Estimates, from a fitted model

# ML-estimated fundamental band gap [eV]; ML-estimated formation enthalpy [eV/atom]; ML-estimated incompressibility [GPa]; ML-estimated Debye temperature Θ_D [K]
RbCsO 1.96 -1.21 21.7 132
Ge0.72Pb0.28Se 0.92 -0.37 36.3 181
GaAs0.98N0.02 1.27 -0.40 75 343
rhombohedral B13Sb0.01N1.99 (R-3m) 2.41 -0.36 216 1312
TlSe2 1.14 -0.20 24.6 137
tetragonal Pr0.27Sc0.73CuTe2 (I-42d) 0.51 -0.96 50 220
Al2O2Se 3.89 -2.66 93 507
KAg2Se2 1.05 -0.56 35.7 170
Zn0.91Cu0.09O 2.95 -1.71 140 413
SiCoSb 0.55 -0.25 127 432
ZnSbO2I 3.12 -1.30 32.7 196
Si0.48Te0.2Pb0.8Se0.52 0.80 -0.31 34.3 145
Mn(BiS2)2 0.82 -0.54 36.6 190
Sm2.04Te2.3S0.7 1.04 -1.80 54 208
Sr3Sc2Cu2Te2O5 2.47 -2.58 84 302
KAlP2S7 3.25 -0.79 17.8 234
Ce0.81Gd0.19O2 3.14 -3.79 197 436
Rb2CuGa3Se6 1.72 -0.96 30.6 199
Nb2Tl4Te0.33Se10.67 1.23 -0.49 22.3 143
LiLaMo2O8 3.88 -2.55 75 337
Si0.1C0.9F4 12.21 -2.14 6.8 209
Bi0.63Dy0.37VO4 2.60 -2.39 104 335
Cs2CdSn3Te8 1.18 -0.52 14.6 125
LiNdS3 2.08 -1.71 56 309
KLaS3 2.69 -1.75 33.3 240
rhombohedral Ni0.9Fe0.1O (R-3m) 3.69 -1.30 195 586
CaTi2O5 3.33 -3.37 134 602
Cu2.57Ba6O4.43S16 1.79 -1.35 35.3 231
CaMgSiS4 3.95 -1.57 50 372
tetragonal CdGa2GeAs4 (I-42m) 0.92 -0.26 72 286
Rb2InAgBr6 2.41 -1.35 24.4 146
Cs2Al0.2Ga0.8MoF6 3.13 -2.79 36.4 232